Estimated by a model fitted to DFT

ML-r2SCAN+rVV10 run on Zr₂Si(101) (I4/mcm) deposited on TlInTe₂(110) (I4/mcm) (remark: this method failed a lab check: work of separation) finished: separation work = 1.8 J m-2
ML-r2SCAN+rVV10 run on TmN(100) (Fm3̄m) deposited on CaMg₂Bi₂(0001) (P3̄m1) finished: separation work = 1 J m-2
ML-r2SCAN+rVV10 run on Pm-3m VTc(110) on F-43m ScNiBi(110) (remark: this method failed a lab check: work of separation) finished: separation work = 3.6 J m-2
ML-r2SCAN+rVV10 run on WB₂(101̄2) (P6₃/mmc) deposited on CaH₂(011) (Pnma) (remark: this method failed a lab check: work of separation) finished: separation work = 1.7 J m-2